Machine-learning estimates, not calculations

crystal; space group; system; method; remark; thermodynamic charge transition level (0/-1) from the valence band [eV]
monoclinic HfO2; P21/c; Y on Hf's site next to interstitial Li; estimated HSE06; shallow levels aren't counted; 5.58